{"formula": "GaN(10-10) covered by PdCu₃", "xc": "ML-DFT (r2SCAN)", "specific interface energy γi [J/m2]": 1.73}
{"formula": "O-terminated diamond(111) covered by Sn", "xc": "ML-DFT (r2SCAN)", "specific interface energy γi [J/m2]": -2.42}
{"formula": "ScRh on AlGaAs2(001)", "xc": "ML-DFT (r2SCAN)", "specific interface energy γi [J/m2]": 0.57}
{"formula": "GaP(001) covered by CaGe", "xc": "ML-DFT (r2SCAN)", "specific interface energy γi [J/m2]": -0.10}
{"formula": "SiGe(110) covered by VPt₃", "xc": "ML-DFT (r2SCAN)", "specific interface energy γi [J/m2]": -0.56}
{"formula": "CdS(10-10) covered by Yb₃Si₅", "xc": "ML-DFT (r2SCAN)", "specific interface energy γi [J/m2]": -0.60}
{"formula": "AlN(000-1) covered by Lu₃Si₅", "xc": "ML-DFT (r2SCAN)", "specific interface energy γi [J/m2]": 1.29}
{"formula": "AlP(110) covered by RhPb₂", "xc": "ML-DFT (r2SCAN)", "specific interface energy γi [J/m2]": 0.78}